## monoclinic Ti2Si2Mo2O13 (#5)
ML-r2SCAN+U and HSE06 results
static dielectric constant: 20.8